At the ML-r2SCAN+rVV10 level, Li$_2$Mn$_2$Ba$_2$Ge$_2$Te$_4$Se$_3$ [Pnma, no. 62] (remark: without LO-TO splitting) shows a highest zone-center phonon of 351 cm⁻¹.
According to ML-HSE06 with spin–orbit coupling, the In$_{0.375}$Ga$_{0.625}$Sb–In$_{0.25}$Al$_{0.75}$As$_{0.1875}$Sb$_{0.8125}$ heterointerface on InP(001) (remark: this method failed a lab check) has a hole barrier from the first layer into the second of 0.53 eV.
At the ML-r2SCAN+rVV10 with HSE06 band edges level, a Si monovacancy in Be$_{11}$Si$_4$GeTe$_6$As$_{10}$ [P3m1, no. 156] (remark: further charges may be stable) shows a transition level above valence band (0/-1) of 0.46 eV.
According to ML-HSE06, CsGdS$_2$ (10$\bar{1}$1) [R$\bar{3}$m, no. 166] (from the bulk band edges) has an ionization energy of 4.63 eV.